crystal, space group, theory, result
trigonal Al2H9Sc, P-3m1, ML-r2SCAN, electronic permittivity 3.9
ferroelectric P2S6Sn2, -, ML-r²SCANh, electronic permittivity 6.5
Mg5TeSe3S, P1, ML-r2SCAN, electronic permittivity by r2SCAN 4.3
orthorhombic LaSe3Y, Pnma, ML-r2SCAN, electronic permittivity by r2SCAN 8.0
monoclinic Ag2CdO3SiTe, Cm, ML-r2SCAN, electronic permittivity by r2SCAN 5.8
Mg2TiO3, P-1, ML-r2SCAN, electronic permittivity by r2SCAN 5.1
Mg2AlAsN4, I-4, ML-HSE06, electronic permittivity 4.3
tetragonal F6Pb2Zn, P4_2/ncm, ML-HSE06, electronic permittivity 2.9
LiAlAgGeSe4, Pna21, ML-r2SCAN, electronic permittivity 6.7
Li12CaCo2C9N18, P-1, ML-r2SCAN, electronic permittivity 3.3
monoclinic O7PbSm2Zr, P2/c, ML-r²SCAN and HSE06, electronic permittivity 4.4
trigonal Ga2Mg2Se5, P-3m1, ML-HSE06, electronic permittivity 6.0
tetragonal BaCrO5Sr2, I4/mcm, ML-HSE06, electronic permittivity 3.8
orthorhombic AgHfScSe4, Imma, ML-HSE06, electronic permittivity 8
MgMn5Cr(PO4)6, P1, ML-HSE06, electronic permittivity 3.3
rhombohedral AgNaO3Ti, R3c, ML-HSE06, electronic permittivity 4.7
orthorhombic Na2O7W2, Pnma, ML-HSE06, electronic permittivity 4.1
trigonal B6F2Ge3O24SrY6, P3m1, ML-HSE06, electronic permittivity 3.2
monoclinic Fe2GdO4, Pm, ML-HSE06, electronic permittivity 5.9
K2Sn2Te3, R-3m, ML-r²SCANh, electronic permittivity 11
monoclinic AlKO12P4, C2/m, ML-r2SCAN, electronic permittivity 2.4
monoclinic B6GdH24K3, P2_1/c, ML-HSE06, electronic permittivity 2.4
Ba2MnO4, I4/mmm, ML-HSE06, electronic permittivity 5.4
Cs2Mg2Be3F12, C2/m, ML-r2SCAN, electronic permittivity by r2SCAN 2.0
monoclinic MgO6PtY2, P2_1/c, ML-HSE06, electronic permittivity 4.4
rhombohedral S4SiV2, R32, ML-r²SCAN and r²SCAN+rVV10, electronic permittivity 11
monoclinic Be2Ga4GeP8Si, Pm, ML-r2SCAN, electronic permittivity by r2SCAN 9
triclinic AuSe3TlU, P-1, ML-r²SCAN+rVV10 and HSE06, electronic permittivity 8
Sr2FeSbO6, Fm-3m, ML-r²SCAN+U and HSE06, electronic permittivity 4.2
SiAsS3, R-3, ML-r2SCAN, electronic permittivity by r2SCAN 6.1
monoclinic O6Pb2SbY, C2/c, ML-HSE06, electronic permittivity 4.9
RbSb(SO4)Cl2, Pna21, ML-HSE06, electronic permittivity 2.9